Values estimated by a neural network.

[ML-r2SCAN+rVV10 with HSE06 band edges] Pnma SrSnO3(001) on P3221 SiO2(10-11), fit 2: valence offset (film less substrate) = 1.2 eV
[ML-r2SCAN+rVV10 with HSE06 band edges] F-43m BeS (110)/I41/a SrWO4 (001) interface: valence offset (film less substrate) = 2.5 eV
[ML-r2SCAN+rVV10 with HSE06 band edges] P41212 SiO2 (100)/P-4m2 InGaAs2 (112) [zincblende (110)] interface: valence offset (film less substrate) = -3.6 eV
[ML-r2SCAN+rVV10 with HSE06 band edges] Pnma SrCO3 (101)/R-3m KLuS2 (0001) interface, coincidence cell 2: valence offset (film less substrate) = -3.7 eV
[ML-r2SCAN+rVV10 with HSE06 band edges] Pnma LaBO3(100) on P-3m1 CaMg2Bi2(0001): valence offset (film less substrate) = -4.8 eV
[ML-r2SCAN+rVV10 with HSE06 band edges] P63/mmc WS2(0001) on F-43m GaN(111)A: valence offset (film less substrate) = 1.6 eV
[ML-r2SCAN+rVV10 with HSE06 band edges] Pmn21 Cu2ZnSiS4(010) on P-3m1 HfS2(0001): valence offset (film less substrate) = 0.9 eV
[ML-r2SCAN+rVV10 with HSE06 band edges] P63/mmc MoTe2 (0001)/P63/mmc MoSe2 (0001) interface, coincidence cell 2: valence offset (film less substrate) = 0.2 eV